Approximate values from a learned model (not calculations):

At the ML model of a dielectric-dependent hybrid + spin-orbit coupling level, the β-Ga2O3/β-(Al0.125Ga0.875)2O3 interface grown on β-Al0.5In0.25Ga1.25O3(−201) (remark: this method failed a lab check) shows an electron barrier from the first layer into the second of 0.17 eV.